Estimated by a model fitted to DFT

Crystal & Functional & Remark & Interfacial work of separation [J/m^2] \\
\hline
Pm-3m YPt3(100) on Pnnm PtO2(010) & ML-estimated r2SCAN+rVV10 & this method failed a lab check: work of separation & 3.9 \\
film of CrB$_{4}$ (100) on Er (0001) & ML-estimated r2SCAN+rVV10 & - & 4.8 \\
Cmcm ZrSi(111) on P63/mmc Hf2S(10-12) & ML-estimated r2SCAN+rVV10 & - & 3 \\
film of NbC (100) on DyNiSb (100) & ML-estimated r2SCAN+rVV10 & this method failed a lab check: work of separation & 2 \\
film of CuAl$_{2}$ (101) on hexagonal ZnS (10$\bar{1}$0) [4H polytype] & ML-estimated r2SCAN+rVV10 & this method failed a lab check: work of separation & 1 \\
film of YB$_{12}$ (110) on Ti$_{2}$AlC (0001) & ML-estimated r2SCAN+rVV10 & - & 5.5 \\
film of ScPt (110) on SiS$_{2}$ (100) & ML-estimated r2SCAN+rVV10 & this method failed a lab check: work of separation & 0.5 \\
film of Bi$_{4}$Se$_{3}$ (0001) on V$_{6}$Si$_{5}$ (110) & ML-estimated r2SCAN+rVV10 & - & 1.9 \\
Al (111) on Ta$_{2}$Si (112) & ML-estimated r2SCAN+rVV10 & this method has passed no lab check, and failed one on pairs that react & 3 \\
P-6m2 ZrTe(10-10) on Pm-3m RuAl(110) & ML-estimated r2SCAN+rVV10 & - & 1.6 \\
film of KLaS$_{2}$ (10$\bar{1}$4) on AlO$_{2}$H (100) & ML-estimated r2SCAN+rVV10 & - & 0.6 \\
film of Cr (110) on YRh$_{2}$ (100) & ML-estimated r2SCAN+rVV10 & - & 3.7 \\
film of TiSi$_{2}$ (021) [Cmcm] on Sr$_{3}$As$_{4}$ (010) & ML-estimated r2SCAN+rVV10 & this method failed a lab check: work of separation & 1.1 \\
film of BaO$_{2}$ (001) on Zr$_{2}$N$_{2}$S (0001) & ML-estimated r2SCAN+rVV10 & - & 0.8 \\
film of ZrS (001) on RbBr (100) & ML-estimated r2SCAN+rVV10 & this method failed a lab check: work of separation & 0.3 \\
film of Zn (0001) on Ag$_{2}$F (10$\bar{1}$0) & ML-estimated r2SCAN+rVV10 & - & 1.5 \\
film of SrSn (010) on MgGeAs$_{2}$ (110) & ML-estimated r2SCAN+rVV10 & this method failed a lab check: work of separation & 0.8 \\
film of Cu$_{2}$GeTe$_{3}$ (121) on Cu$_{2}$HgSiTe$_{4}$ (110) & ML-estimated r2SCAN+rVV10 & this method failed a lab check: work of separation & 0.8 \\
Zr(0001) on B-ended W2B(001) (CuAl2 structure) & ML-estimated r2SCAN+rVV10 & this method has passed no lab check, and failed one on pairs that react & 4.7 \\
film of HgCdTe$_{2}$ (001) [zincblende (100)] on CaF$_{2}$ (110) & ML-estimated r2SCAN+rVV10 & - & 0.2 \\
film of Fe$_{3}$Si (111) on Cu (110) & ML-estimated r2SCAN+rVV10 & - & 3.8 \\
Pm-3m MgPd(110) on Pm-3m ErMg(111) & ML-estimated r2SCAN+rVV10 & - & 2.4 \\
film of orthorhombic BaTiO$_{3}$ (100) on RbO (001) & ML-estimated r2SCAN+rVV10 & - & 0.7 \\
film of Li$_{2}$Te (111) on CaMg$_{2}$Sb$_{2}$ (0001) & ML-estimated r2SCAN+rVV10 & - & 0.9 \\
film of Mo$_{2}$B (211) on NdSb (100) & ML-estimated r2SCAN+rVV10 & - & 2.2 \\
Cmcm SrSn(010) on Fd-3m YNi2(111) & ML-estimated r2SCAN+rVV10 & - & 1.6 \\
Tl (0001) on KMgF$_{3}$ (110) & ML-estimated r2SCAN+rVV10 & this method failed a lab check: a work of adhesion's change between two substrates & 0.3 \\
film of MoP$_{2}$ (010) on IrF$_{3}$ (10$\bar{1}$1) & ML-estimated r2SCAN+rVV10 & this method failed a lab check: work of separation & 1.7 \\
film of SrSi$_{6}$N$_{8}$ (100) on RbCl (100) & ML-estimated r2SCAN+rVV10 & - & 0.9 \\
film of LaRh (010) on Mo$_{3}$B$_{2}$ (110) & ML-estimated r2SCAN+rVV10 & - & 3.1 \\
film of FePd (001) on La$_{2}$O$_{2}$S (0001) & ML-estimated r2SCAN+rVV10 & this method failed a lab check: work of separation & 1.4 \\
I-42m Cu2CdSnTe4(101) on Fm-3m KF(100) & ML-estimated r2SCAN+rVV10 & - & 0.2 \\